Task: estimate the ML-r²SCAN+rVV10 result for the (11$\bar{2}$) face of Sr$_5$Li$_2$Co$_3$H$_{15}$ (space group C2/c).
Answer: surface energy σ 0.78 J/m2

Task: estimate the ML-r2SCAN result for a neutral vacancy on the Ca sublattice in CaZrSi$_2$O$_7$ (space group C2) (Ca-rich).
Answer: defect formation energy 11.41 eV